Learned estimates of DFT results for known or invented materials

When an amorphous La0.9Ga0.1O1.5/GaAs stack is calculated with ML-r2SCAN with hybrid band edges (remark: a learned potential made the glass; this method failed a lab check), the conduction-band offset ΔEc (barrier for electrons) is 1.94 eV.
We ran ML-r2SCAN+rVV10 on amorphous As15Sb24Se61 (remark: a learned potential made the glass) and found that its Young's modulus E is 17.6 GPa.
When YGaN2 [Pmma] is calculated with ML-DFT (r2SCAN), the predicted band gap is 0.61 eV.
We ran ML-HSE06 + spin-orbit coupling on the interface of In0.4375Al0.5625As0.6875Sb0.3125 with In0.625Ga0.375As on GaSb(001) (remark: this method failed a lab check) and found that its valence-band edge of In0.4375Al0.5625As0.6875Sb0.3125 above that of In0.625Ga0.375As is -0.06 eV.